Machine-learning estimates for materials that may not exist (not first-principles results):

We ran ML-r²SCAN on tetragonal TaGa4Al5 (space group P4/mmm, No. 123) and found that its interband ε2 at 1.25 eV is 65.
When Pt2Mo9 (space group C2/m) is calculated with ML-r²SCAN, the interband ε2 at 1.25 eV is 53.
When Pt3Se (space group Fm-3m) is calculated with ML-r²SCAN, the interband ε2 at 1.25 eV is 31.
We ran ML-r2SCAN+rVV10 on trigonal Ti2CuPtSi2 (space group P3m1, No. 156) and found that its interband ε2 at 1.25 eV is 25.
We ran ML-r2SCAN+rVV10 on CrBr2F4 (space group C2/m) and found that its interband ε2 at 1.25 eV is 0.43.
We ran ML-r²SCAN on orthorhombic LaYPdRu (space group Amm2, No. 38) and found that its interband ε2 at 1.25 eV is 34.
When tetragonal Y2Ni2B2InN (space group P4mm, No. 99) is calculated with ML-r²SCAN, the interband ε2 at 1.25 eV is 18.
When monoclinic Mn8Ga11Rh11 (space group P21/m, No. 11) is calculated with ML-r²SCAN, the interband ε2 at 1.25 eV is 27.
When Pr6SbPa3S2 (space group R-3) is calculated with ML-r2SCAN+rVV10, the interband ε2 at 1.25 eV is 31.
We ran ML-r²SCAN on La6CoZn2 (space group P-62m) and found that its interband ε2 at 1.25 eV is 44.
When orthorhombic Sc3Mn2Al4Pd14 (space group Pmmm, No. 47) is calculated with ML-r²SCAN, the interband ε2 at 1.25 eV is 30.
We ran ML-r²SCAN on orthorhombic Zr3AgGa2 (space group Cmmm, No. 65) and found that its interband ε2 at 1.25 eV is 26.
We ran ML-r²SCAN on tetragonal Ca4GaPd6Au5 (space group I4/mmm, No. 139) and found that its interband ε2 at 1.25 eV is 27.
When hexagonal HfZnNi3Sn3 (space group P-6m2, No. 187) is calculated with ML-r²SCAN, the interband ε2 at 1.25 eV is 26.
We ran ML-r²SCAN on tetragonal Pt8In2P (space group P4/mmm, No. 123) and found that its interband ε2 at 1.25 eV is 45.
We ran ML-r²SCAN on Al10ZnGa4Cu2 (space group P-62m) and found that its interband ε2 at 1.25 eV is 70.